ML estimates for possibly hypothetical materials (not simulated directly):

formula; theory; remark; formation energy [eV/atom]
amorphous Si33S35Se32; ML-r2SCAN+rVV10; a learned potential made the glass; -0.49
a-La0.79Y0.21O0.66N0.56; ML-r2SCAN+rVV10; a learned potential made the glass; -2.55
a-Al0.67Zr0.17Zn0.1La0.06O0.32N0.81; ML-r2SCAN+rVV10; a learned potential made the glass; -1.83
amorphous Si63N37 at 2.589 g/cm³; ML-r2SCAN+rVV10; a learned potential made the glass; -0.55
a-As33Ge27Se21Te19; ML-r2SCAN+rVV10; a learned potential made the glass; 0.01
a-ZrO2-SiO2-BaO-ZnO (molar ratio 58:18:16:8); ML-r2SCAN+rVV10; a learned potential made the glass; -3.38
a-Ge34Se30Te29Sb7; ML-r2SCAN+rVV10; a learned potential made the glass; -0.06
a-Si0.54W0.46O1.01N0.97; ML-r2SCAN+rVV10; a learned potential made the glass; -1.68
a-Te73La12Sb8Ga7; ML-r2SCAN+rVV10; a learned potential made the glass; -0.29
a-Te59As32Si9; ML-r2SCAN+rVV10; a learned potential made the glass; 0.09
a-Y63N37 (ρ = 2.151 g/cm³); ML-r2SCAN+rVV10; a learned potential made the glass; -1.26
amorphous Mg44Sb25Te31; ML-r2SCAN+rVV10; a learned potential made the glass; -0.56
amorphous Si18Ti7Se75; ML-r2SCAN+rVV10; a learned potential made the glass; -0.37
amorphous Hf67Al26Ta7 oxide; ML-r2SCAN+rVV10; a learned potential made the glass; -3.56
amorphous Sc66Fe22Na12 oxide; ML-r2SCAN+rVV10; a learned potential made the glass; -3.29
a-P0.74Si0.26O2.16N0.14; ML-r2SCAN+rVV10; a learned potential made the glass; -2.35
a-In2O3-SiO2-WO3 (molar ratio 33.3:49.3:17.3); ML-r2SCAN+rVV10; a learned potential made the glass; -2.30
a-Zr88H4N4C4 (ρ = 1.474 g/cm³); ML-r2SCAN+rVV10; a learned potential made the glass; -0.09
a-Sb66Se25La9; ML-r2SCAN+rVV10; a learned potential made the glass; -0.27
amorphous In2O3-doped Al2O3 (15 mol% In2O3); ML-r2SCAN+rVV10; a learned potential made the glass; -2.97
amorphous Y24S59Se17; ML-r2SCAN+rVV10; a learned potential made the glass; -1.17
a-HfO2-MgO-SnO2 (molar ratio 52:31:17); ML-r2SCAN+rVV10; a learned potential made the glass; -3.16
amorphous Si71Sb20Zr9 oxide; ML-r2SCAN+rVV10; a learned potential made the glass; -2.69
a-Hf20Se80; ML-r2SCAN+rVV10; a learned potential made the glass; -0.73